* F₆GaSc [P4₁22]: ML-r2SCAN meta-GGA (remark: without LO-TO splitting) highest zone-center phonon frequency 647 cm⁻¹
* AgP₂Pt₅ [Immm]: ML-r2SCAN meta-GGA formation energy -0.30 eV per atom
* In₄Ni₂Sc₃ [P-6]: ML-r2SCAN meta-GGA shear modulus 50 GPa
* CeFe6Si2 [P31m]: ML-r2SCAN meta-GGA shear modulus 60 GPa
* As₂Sr₂Zn [Aea2]: ML-HSE06 hybrid DFT estimated band gap 1.14 eV
* H₂Si₄C₄O [R-3m]: ML-r2SCAN meta-GGA shear modulus 54 GPa
* NbRb₃S₃Te [Pm]: ML-DD-RSH-CAM with spin-orbit coupling estimated band gap 3.58 eV
* NTi₂ [I4₁/amd]: an ML model of the bands' velocities (r2SCAN, with PBEsol's spin-orbit correction) plasma energy in r2SCAN 2.96 eV
* amorphous Ca0.6Al0.4O1.2 on GaN: ML-r2SCAN with hybrid band edges (remark: a learned potential made the glass; this method failed a lab check) electron barrier 1.71 eV
* Ca₇CrN₆ [Pbcn]: ML-r2SCAN meta-GGA estimated band gap 1.00 eV
* Br₄LiMn [P2/m]: ML-HSE06 hybrid DFT estimated band gap 0.41 eV
* In₃ScY₆ [I4/mmm]: ML-DFT (PBEsol) shear modulus 28.7 GPa
* PdHg(101) grown on BaSe(100): ML-r2SCAN+rVV10 (remark: this method failed a lab check) work of separation 0.79 J/m²
* MgTi3O6 [R-3], (0001) surface: ML-RPBE adsorption energy of Cl by RPBE -2.03 eV
* crystalline IrZn on amorphous HfO2 with 4.5 O/nm² between them: ML-r2SCAN meta-GGA (remark: a learned potential made the glass; this method failed a lab check) effective work function 5.12 eV
* C₃Hf₄O₁₆Ti [Immm]: ML-HSE06 hybrid DFT estimated band gap 3.93 eV